Estimated by a model fitted to DFT

## hexagonal Ho(10-10)/hexagonal BN(0001)
ML-estimated r²SCAN+rVV10 results
remark: this method failed a lab check: work of separation
W_sep: 0.4 J/m^2

## orthorhombic Pt2Ge3(201)/hexagonal CdS(11-20)
ML-estimated r²SCAN+rVV10 results
remark: this method failed a lab check: work of separation
W_sep: 0.8 J/m^2